Crystal & Space group & Case & Method & Remark & Acceptor ionization energy (0/-1) [eV] \\
\hline
AgAlSeS & Cc & Se vacancy & ML-DD-RSH-CAM & further charges may be stable & 2.6 \\
AgCu2PS4 & Pmn21 & As_S & ML-hybrid DFT (HSE06) & further charges may be stable & 0.9 \\
PbSnTe2 & R3m & N on Te's site & ML-hybrid DFT (HSE06) & further charges may be stable & 0.0 \\
Ac2Zr2O7 & Fd-3m & Y_Ac & ML-r2SCAN with HSE06 band edges & further charges may be stable & 5.1 \\
ZnGa2SiSb4 & I-42m & Nd on Zn's site & ML-DD-RSH-CAM & further charges may be stable; 4f levels left out & 1.0 \\
La3AgSiTe7 & P63 & Ag vacancy & ML-r2SCAN with HSE06 band edges & further charges may be stable & 0.1 \\
BiSbTe3 & R3m & Pb on Bi's site & ML-r2SCAN+rVV10 with HSE06 band edges & further charges may be stable & 0.0 \\
ZnAlSbTe & R3m & Mg on Al's site & ML-r2SCAN+rVV10 with HSE06 band edges & further charges may be stable & 0.0 \\
Sr2GaNbO6 & Fm-3m & Li_Sr & ML-r2SCAN with HSE06 band edges & further charges may be stable & 0.7 \\
La2Mo4O9 & P-1 & O vacancy & ML-r2SCAN with HSE06 band edges & further charges may be stable & 1.9 \\
Be2Si2AsP3 & C2 & Ge_Si & ML-hybrid DFT (HSE06) & further charges may be stable & 2.1 \\
BaGeSnO4 & R-3m & O vacancy & ML-DD-RSH-CAM & further charges may be stable & 3.7 \\
Li2PoS3 & P21/c & Va_Li & ML-r2SCAN with HSE06 band edges & further charges may be stable & 0.2 \\
SrClF & P4/nmm & O_F & ML-r2SCAN with HSE06 band edges & further charges may be stable & 2.6 \\
Ba2Mg(BO3)2 & R-3m & Dy_Ba & ML-hybrid DFT (HSE06) & further charges may be stable; 4f levels left out & 5.4 \\
CuMg2AlSe4 & I-42m & Li_Mg & ML-r2SCAN with HSE06 band edges & further charges may be stable & 0.7 \\
SrGa2Ge2O8 & P21/c & Co_Ga & ML-hybrid DFT (HSE06) & further charges may be stable & 3.1 \\
La4Hf3O12 & P-1 & Hf_i & ML-r2SCAN with HSE06 band edges & further charges may be stable & 5.2 \\
Cs4KRbAl2P4 & P1 & K_Al & ML-r2SCAN with HSE06 band edges & further charges may be stable & 0.8 \\
Ba4MgSi2Sb6 & Fddd & Ge on Si's site & ML-hybrid DFT (HSE06) & further charges may be stable & 0.9 \\
K2Y8Te5S10 & I-43m & Va_K & ML-r2SCAN+rVV10 with HSE06 band edges & further charges may be stable & 0.2 \\
LaAs & F-43m & Zn_La & ML-r2SCAN+rVV10 with HSE06 band edges & further charges may be stable & 0.3 \\
AgCd2GaS4 & Pmn21 & Mg_Ga & ML-DD-RSH-CAM & further charges may be stable & 0.5 \\
BiOsO4 & Cmcm & Mg_Os & ML-r2SCAN with HSE06 band edges & further charges may be stable & 0.3 \\
SnO2 & P42/mnm & Ga_Sn & ML-hybrid DFT (HSE06) & further charges may be stable & 0.7 \\
CuInSiS4 & I-4 & Mg_In & ML-r2SCAN with HSE06 band edges & further charges may be stable & 0.5 \\
ordered MoSe1.5S0.5 & P3m1 & P_Se & ML-r2SCAN+rVV10 with HSE06 band edges & further charges may be stable & 0.1 \\
BaInI2F & P4/nmm & I_In & ML-hybrid DFT (HSE06) & further charges may be stable & 1.3 \\
Sr2Al2O5 & Ima2 & Pd_Al & ML-r2SCAN with HSE06 band edges & further charges may be stable & 2.2 \\
AgInS2 & I-42d & Sr_In & ML-hybrid DFT (HSE06) & further charges may be stable & 0.2 \\
CdGaPS & R3m & Va_Cd & ML-DD-RSH-CAM & further charges may be stable & 0.7 \\
Sc2Si2O7 & C2/m & Mg_Sc & ML-hybrid DFT (HSE06) & further charges may be stable & 0.9 \\